Estimated by a model fitted to DFT

With estimated hybrid DFT (HSE06), we obtain for P replacing Si neighboring Pd replacing C in 4H-silicon carbide (P63mc) (remark: shallow levels aren't counted) a (2+/1+) charge transition level above the VBM of 0.56 eV. With ML-predicted hybrid DFT (HSE06), we obtain for Li replacing Hf neighboring Lu replacing Hf in monoclinic hafnium oxide (P21/c) a complex binding energy (positive if bound) for neutral pair from neutral constituents of 1.09 eV.